Estimates, from a fitted model

Each compound, then its ML-estimated direct gap [eV]
FeSi4As4 [P1] 1.04
Cd0.61Zn0.39O 2.36
DyBaCuSe3 [Pnma] 2.09
CsScS2 3.46
TePb2O 0.84
B13H13S 5.98
CuSe1.48Te0.52 0.91
Na2Si2Se5 [Pna21] 3.23